Surrogate-model predictions

ML-estimated r2SCAN+rVV10 run on YH2 (111) on TmAu (111) finished: W_sep = 1.66 J/m²
ML-estimated r2SCAN+rVV10 run on Cu3Ge (100) on ZnSe (110) (remark: this method failed a lab check: work of separation) finished: W_sep = 0.66 J/m²
ML-estimated r2SCAN+rVV10 run on PtCoO2 (01-12) on VH2 (110) finished: W_sep = 2.91 J/m²
ML-estimated r2SCAN+rVV10 run on Y4C5 (110) on Mo2C (010) finished: W_sep = 3.41 J/m²
ML-estimated r2SCAN+rVV10 run on TmIn3 (100) on NiSb (10-11) finished: W_sep = 2.39 J/m²
ML-estimated r2SCAN+rVV10 run on HfTe3 (001) on SrTiO3 (100) (remark: this method failed a lab check: work of separation) finished: W_sep = 0.54 J/m²
ML-estimated r2SCAN+rVV10 run on Cr2AlC (0001) on Fe2B (101) finished: W_sep = 5.24 J/m²
ML-estimated r2SCAN+rVV10 run on Cu (100) on PtS2 (0001) (remark: this method failed a lab check: work of separation) finished: W_sep = 1.47 J/m²
ML-estimated r2SCAN+rVV10 run on TaP (103) on monoclinic HfO2 (10-1) (remark: this method failed a lab check: work of separation) finished: W_sep = 1.07 J/m²
ML-estimated r2SCAN+rVV10 run on AuZn (100) on HoS (100) finished: W_sep = 1.73 J/m²
ML-estimated r2SCAN+rVV10 run on Nb (110) on Hf5Si3 (10-11) finished: W_sep = 3.79 J/m²
ML-estimated r2SCAN+rVV10 run on Er (0001) on TiNiSn (110) (remark: this method failed a lab check: work of separation) finished: W_sep = 3.2 J/m²
ML-estimated r2SCAN+rVV10 run on CoSn (10-10) on Er (0001) finished: W_sep = 3.37 J/m²
ML-estimated r2SCAN+rVV10 run on PtCoO2 (0001) on GaSb (111)B (remark: this method failed a lab check: work of separation) finished: W_sep = 4.2 J/m²
ML-estimated r2SCAN+rVV10 run on YZn (100) on NbSe2 (0001) finished: W_sep = 2.88 J/m²
ML-estimated r2SCAN+rVV10 run on ZrPtGe (001) on LaOBr (001) (remark: this method failed a lab check: work of separation) finished: W_sep = 0.55 J/m²
ML-estimated r2SCAN+rVV10 run on I4/mcm Fe2B(101) on I-42d CuPN2(110) (remark: this method failed a lab check: work of separation) finished: W_sep = 2.74 J/m²
ML-estimated r2SCAN+rVV10 run on VRh3 (100) on ErMg (111) finished: W_sep = 3.98 J/m²
ML-estimated r2SCAN+rVV10 run on P63/mmc Mg(0001) on I-42m V3S(110) finished: W_sep = 1.82 J/m²
ML-estimated r2SCAN+rVV10 run on OsP2 (010) on TbPO4 (110) finished: W_sep = 1.01 J/m²
ML-estimated r2SCAN+rVV10 run on Ba2PdF6 (100) on Ba2CaWO6 (001) finished: W_sep = 1.35 J/m²
ML-estimated r2SCAN+rVV10 run on MgCu2 (110) on LaCd (110) finished: W_sep = 2.38 J/m²
ML-estimated r2SCAN+rVV10 run on Tm2O2S (0001) on Si (111) finished: W_sep = 1.84 J/m²
ML-estimated r2SCAN+rVV10 run on Ti5Si4 (001) on SrHg (110) finished: W_sep = 1.83 J/m²
ML-estimated r2SCAN+rVV10 run on B-terminated ReB2 (0001) with a Pt (001) overlayer (remark: this method has passed no lab check, and failed one on pairs that react) finished: W_sep = 3.56 J/m²
ML-estimated r2SCAN+rVV10 run on Mg (10-11) on PdCoO2 (0001) finished: W_sep = 4.8 J/m²
ML-estimated r2SCAN+rVV10 run on Ti (10-11) on NdZn (110) finished: W_sep = 2.95 J/m²
ML-estimated r2SCAN+rVV10 run on RuAs2 (010) on cubic CdS (110) finished: W_sep = 0.58 J/m²
ML-estimated r2SCAN+rVV10 run on ZrSi2 (010) on Ni3Si (100) finished: W_sep = 5.29 J/m²
ML-estimated r2SCAN+rVV10 run on Ni3Si (110) on SiO2 (101) [P41212] (remark: this method failed a lab check: work of separation) finished: W_sep = 2.5 J/m²
ML-estimated r2SCAN+rVV10 run on Sn-terminated Zr2SnC (0001) with a W (110) overlayer (remark: this method has passed no lab check, and failed one on pairs that react) finished: W_sep = 3.55 J/m²
ML-estimated r2SCAN+rVV10 run on Na2HgO2 (001) on BaSe3 (001) finished: W_sep = 0.25 J/m²